Formula & Space group & Case & Functional & Remark & Result \\
\hline
Ag$_{7}$Al$_{8}$InS$_{16}$ & I$\bar{4}$ & - & ML-DFT-r2SCAN & - & static k value 9.0 \\
Ag5Zn4Sn & P4/mmm & Zn and Ag on each other's sites, charge: 0 & ML-DFT-r2SCAN & - & defect formation energy E$_{form}$ of a closely spaced antisite pair 0.01 eV \\
BiScO$_{3}$/BiSc$_{0.75}$Al$_{0.25}$O$_{3}$ heterojunction, (001) orientation, at the in-plane lattice constant of SrTiO$_{3}$ & - & - & an ML model of a dielectric-dependent hybrid + SOC & this method failed a lab check & valence band discontinuity ΔE$_{v}$ (positive if higher in the first layer) 0.03 eV \\
Ag$_{2}$O$_{7}$W$_{2}$ & C2/m & - & ML-DFT-r2SCAN & - & shear modulus G 16.2 GPa \\
SiGe(001)/Nb$_{2}$Se$_{3}$ interface & - & - & ML-DFT-r2SCAN & - & γ$_{int}$ 0.98 J/m² \\
Mg$_{3}$Pd$_{4}$Sr$_{2}$ & Cmce & (100) face & ML-DFT-r2SCAN & - & WF 3.18 eV \\
Ag$_{3}$Al$_{2}$GaPo$_{9}$Zn$_{3}$ & Cmcm & - & ML-r2SCAN+rVV10 & - & shear modulus G 14.0 GPa \\
CrMg$_{2}$PbTcTlZr$_{2}$ & Cm & (100) face & ML-r2SCAN+rVV10 & - & WF 3.70 eV \\
HgSe$_{4}$Zn$_{3}$ & I$\bar{4}$2m & - & ML-DFT-r2SCAN & - & high-frequency dielectric constant ε$_{∞}$ (r2SCAN) 7.40 \\
O$_{8}$V$_{2}$Zn$_{3}$ & C2/c & - & ML-DFT-r2SCAN & - & compression modulus 86 GPa \\
glassy Ag$_{15}$Ga$_{31}$S$_{54}$ & - & - & ML-r2SCAN with HSE06's shift & a learned potential made the glass; this method failed a lab check & predicted optical gap E$_{opt}$ from Tauc extrapolation 2.10 eV \\
Fe$_{6}$O$_{12}$W & R$\bar{3}$ & antisite iron on the tungsten sublattice (FeW) & ML-DD-RSH-CAM & further charges may be stable & trap level E$_{t}$ − E$_{v}$ (+1/0) 0.87 eV \\
SeIn3 & Pnma & (101) surface & ML-DFT-r2SCAN & - & WF 3.96 eV \\
VMgCuO$_{4}$ & Cmcm, #63 & vacancy-mediated Mg self-diffusion, ion charge: 3, path: the easiest & ML-HSE06 on a learned potential's paths & - & migration energy barrier 0.91 eV \\
GeSe$_{2}$ & I$\bar{4}$2d & (110) face & ML-r2SCAN+rVV10 & - & ionization potential (IP) 5.98 eV \\
CdEr$_{2}$Te$_{4}$ & Fd$\bar{3}$m & - & ML-r2SCAN+rVV10 & without LO-TO splitting & highest optical phonon frequency at Γ 175 cm-1 \\
CuZn2GaBr4 & C2/c & - & ML-DD-r2SCANH with spin-orbit coupling & - & predicted E$_{g}$ 3.40 eV \\
Zr & P6$_{3}$/mmc & dilute Os impurity & ML-DFT-r2SCAN & - & solution enthalpy referenced to the pure solute element 0.48 eV \\
Y$_{0.5}$La$_{0.5}$AlO$_{3}$/La$_{0.5}$Y$_{0.5}$Sc$_{0.75}$In$_{0.25}$O$_{3}$ heterojunction, (001) orientation, at the in-plane lattice constant of SrTiO$_{3}$ & - & - & an ML model of a dielectric-dependent hybrid + SOC & this method failed a lab check & conduction band discontinuity ΔE$_{c}$ (positive if higher in the second layer) -0.01 eV \\
Ti-ended Ti$_{2}$SnC(0001)–Mg(0001) interface & - & - & ML-r2SCAN+rVV10 & this method failed a lab check & interface separation energy 2.68 J/m² \\
Mn2CoIr & P4/mmm & - & ML-DFT-r2SCAN & - & compression modulus 183 GPa \\
Cd$_{2}$O$_{6}$SeTe & Pm & temperature: 300 K & ML-r2SCAN+U & - & isotope-pure lattice thermal conductivity (LTC) 1.06 W m-1 K-1 \\
SnPdRh2 & Pm-3m & (110) surface & ML-DFT-PBEsol & - & WF 4.66 eV \\
amorphous Y0.8B0.2O1.5 on 4H-SiC & - & - & ML-r2SCAN with hybrid band edges & a learned potential made the glass; this method failed a lab check & conduction band offset (insulator minus the semiconductor) 0.46 eV \\